Machine-learning estimates, not calculations

Crystal	Space group	System	Method	Remark	(2+/+) level relative to the valence band maximum [eV]
wurtzite gallium nitride	P6_3mc, #186	potassium interstitial adjacent to manganese on the gallium site	ML-HSE06 hybrid DFT	shallow levels aren't counted	0.41